Learned estimates of DFT results (not calculations)

When amorphous lanthanum silicon oxynitride (La0.59Si0.41O1.304N0.267) is calculated with ML-DFT (r2SCAN) (remark: a learned potential made the glass), the formation energy is -3.08 eV/atom. When amorphous Se0.62Ga0.23Te0.11Ge0.04 is calculated with ML-r2SCAN+D3 (remark: a learned potential made the glass), the formation energy is -0.31 eV/atom. When amorphous silicon lanthanum aluminum oxynitride (Si0.56La0.34Al0.1O1.295N0.324) is calculated with ML-DFT (r2SCAN) (remark: a learned potential made the glass), the formation energy is -2.84 eV/atom. When amorphous As0.39S0.32Te0.25Se0.04 is calculated with ML-r2SCAN+D3 (remark: a learned potential made the glass), the formation energy is 0.02 eV/atom. We ran ML-DFT (r2SCAN) on amorphous silicon magnesium oxynitride (Si0.91Mg0.09O1.057N0.569) (remark: a learned potential made the glass) and found that its formation energy is -2.16 eV/atom. When amorphous Al45Mg30Sc25 oxide is calculated with ML-DFT (r2SCAN) (remark: a learned potential made the glass), the formation energy is -3.18 eV/atom. When amorphous Ge46Ga10As3S41 is calculated with ML-r2SCAN+D3 (remark: a learned potential made the glass), the formation energy is -0.19 eV/atom. We ran ML-DFT (r2SCAN) on amorphous Si54La32Al14 oxide (remark: a learned potential made the glass) and found that its formation energy is -3.23 eV/atom. When amorphous scandium aluminum oxynitride (Sc0.55Al0.45O0.879N0.414) is calculated with ML-DFT (r2SCAN) (remark: a learned potential made the glass), the formation energy is -2.69 eV/atom. When amorphous aluminum lanthanum silicon oxynitride (Al0.71La0.16Si0.13O0.883N0.455) is calculated with ML-DFT (r2SCAN) (remark: a learned potential made the glass), the formation energy is -2.52 eV/atom. We ran ML-r2SCAN+D3 on amorphous Se0.49Si0.29Sb0.14S0.08 (remark: a learned potential made the glass) and found that its formation energy is -0.31 eV/atom. We ran ML-DFT (r2SCAN) on amorphous As73Sr27 oxynitride with 14% N (remark: a learned potential made the glass) and found that its formation energy is -2.00 eV/atom.